{"formula": "NiBO3", "sg": "R-3c", "xc": "ML-r2SCAN+U", "interband contribution to ε2 at 1 eV": 9}
{"formula": "CaCuAgP₃Pd₆", "sg": "P4/mmm", "xc": "ML-r²SCAN", "interband contribution to ε2 at 1 eV": 29}
{"formula": "Sc3MnPd12", "sg": "P4/mmm", "xc": "ML-r²SCAN", "interband contribution to ε2 at 1 eV": 20}
{"formula": "Ba₇Sr₆Ca₄Au₃Se₂", "sg": "P3̄m1", "xc": "ML-r²SCAN", "interband contribution to ε2 at 1 eV": 23}
{"formula": "Zn₂Ga₄Sn₂As₂Pt₁₅", "sg": "P2₁/m", "xc": "ML-r²SCAN", "interband contribution to ε2 at 1 eV": 42}
{"formula": "YBiPtSe₃", "sg": "P3̄", "xc": "ML-r2SCAN+rVV10", "interband contribution to ε2 at 1 eV": 7}
{"formula": "Mg₆GaSn", "sg": "P4/mmm", "xc": "ML-r²SCAN", "interband contribution to ε2 at 1 eV": 26}
{"formula": "Pd4Cu3Ga2", "sg": "C2/m", "xc": "ML-r²SCAN", "interband contribution to ε2 at 1 eV": 25}